ML estimates for possibly hypothetical materials (not calculations)

When tetragonal Sb$_{8}$Pd (space group #139) is calculated with ML-r²SCAN, the product of electrical resistivity ρ and carrier mean free path λ is 11.5 ×10⁻¹⁶ Ω m².
When Gd2Co2Al (space group Immm) is calculated with ML-r²SCAN, the product of electrical resistivity ρ and carrier mean free path λ is 17.8 ×10⁻¹⁶ Ω m².
When hexagonal NdAuSn (space group #186) is calculated with ML-r²SCAN, the product of electrical resistivity ρ and carrier mean free path λ is 126 ×10⁻¹⁶ Ω m².
We ran ML-r²SCAN on TaCuPd (space group Imma) and found that its product of electrical resistivity ρ and carrier mean free path λ is 9.8 ×10⁻¹⁶ Ω m².
When trigonal HfSc$_{13}$Zn$_{9}$Ag$_{9}$O (space group #156) is calculated with ML-r²SCAN, the product of electrical resistivity ρ and carrier mean free path λ is 27.4 ×10⁻¹⁶ Ω m².
When monoclinic CoZn$_{6}$Si$_{2}$ (space group #12) is calculated with ML-r²SCAN, the product of electrical resistivity ρ and carrier mean free path λ is 18.9 ×10⁻¹⁶ Ω m².
When tetragonal Hf$_{4}$Co$_{4}$Si$_{7}$ (space group #139) is calculated with ML-r²SCAN, the product of electrical resistivity ρ and carrier mean free path λ is 28.0 ×10⁻¹⁶ Ω m².
When MoTc2Si (space group Ama2) is calculated with ML-r²SCAN, the product of electrical resistivity ρ and carrier mean free path λ is 11.1 ×10⁻¹⁶ Ω m².
When ScTi6NiSn2Pd6 (space group R3m) is calculated with ML-r²SCAN, the product of electrical resistivity ρ and carrier mean free path λ is 29.0 ×10⁻¹⁶ Ω m².
We ran ML-r²SCAN on tetragonal La$_{2}$Y$_{2}$InCo$_{3}$Pd (space group #119) and found that its product of electrical resistivity ρ and carrier mean free path λ is 31.3 ×10⁻¹⁶ Ω m².
We ran ML-r²SCAN on trigonal Ho$_{2}$Co$_{2}$Ni$_{3}$B$_{4}$ (space group #164) and found that its product of electrical resistivity ρ and carrier mean free path λ is 19.4 ×10⁻¹⁶ Ω m².
When orthorhombic Ca$_{2}$IrMn$_{3}$Zn$_{4}$ (space group #35) is calculated with ML-r²SCAN, the product of electrical resistivity ρ and carrier mean free path λ is 31.8 ×10⁻¹⁶ Ω m².
When orthorhombic MoPtGe (space group #62) is calculated with ML-r²SCAN, the product of electrical resistivity ρ and carrier mean free path λ is 27.4 ×10⁻¹⁶ Ω m².
When orthorhombic YAgB$_{2}$ (space group #62) is calculated with ML-r²SCAN, the product of electrical resistivity ρ and carrier mean free path λ is 28.7 ×10⁻¹⁶ Ω m².
We ran ML-r²SCAN on orthorhombic Nb$_{2}$NiIn$_{3}$ (space group #55) and found that its product of electrical resistivity ρ and carrier mean free path λ is 23.7 ×10⁻¹⁶ Ω m².
When orthorhombic Mg$_{2}$CoB$_{6}$ (space group #55) is calculated with ML-r²SCAN, the product of electrical resistivity ρ and carrier mean free path λ is 42.5 ×10⁻¹⁶ Ω m².